Calculated results with some random noise added

crystal; symmetry; system; method; remark; result
m-HfO2; -; Mg substituting for Hf beside Ba on the Hf site; approximate HSE06; -; fixed-charge binding energy for Ba_Hf(-2) + Mg_Hf(-2) → Ba_Hf–Mg_Hf(-4) -0.5 eV
zinc-blende GaAs; F-43m; O replacing an As atom beside N at an As site; approximate HSE06; "the host may rearrange around N_As–O_As(-1); the host may rearrange around O_As(-1)"; binding energy of the pair in charge state -1 0.34 eV
zinc-blende SiGe; F-43m; 1NN complex of a vacancy left by a missing Ge atom with an empty Si lattice site, an ordered alloy; approximate HSE06; "v_Ge–v_Si(0) can rearrange into a lower defect; v_Ge–v_Si can rearrange into a lower defect; v_Ge(0) can rearrange into a lower defect"; binding energy (positive if they attract) (between neutral defects) 2.22 eV
anatase TiO2; -; Mg at a site normally held by Ti adjacent to the Y_Ti substitutional defect; approximate HSE06; "the host may rearrange around Mg_Ti–Y_Ti(+1); a lower state of Mg_Ti–Y_Ti(+1) may be missing; the host may rearrange around Y_Ti(+1)"; energy released by the reaction Mg_Ti(0) + Y_Ti(+1) → Mg_Ti–Y_Ti(+1) 0.7 eV
Hf0.5Zr0.5O2 in hafnia's polar orthorhombic form, with Hf and Zr in alternate (001) planes; -; Mg at a site normally held by Hf and one Ta atom in place of a host Hf atom side by side; approximate HSE06; -; fixed-charge binding energy (q = -1) 0.64 eV
wurtzite AlN; -; Y atom occupying an Al site beside Si substituting for Al; approximate HSE06; -; charge-conserving binding energy for Si_Al(+1) + Y_Al(0) + e⁻ → Si_Al–Y_Al(0) 0.69 eV
α-Al2O3; -; Ca atom occupying an Al site paired with Zn substituting for Al; approximate HSE06; the host may rearrange around Ca_Al–Zn_Al(+1); energy released by the reaction Ca_Al(+1) + Zn_Al(0) → Ca_Al–Zn_Al(+1) 0.79 eV
bulk 2H-WS2; -; substitutional O on the S site in the first coordination shell of a single H interstitial; approximate HSE06; -; binding energy (positive if they attract) (O_S(0) + H_i(+1) → O_S–H_i(+1)) 0.85 eV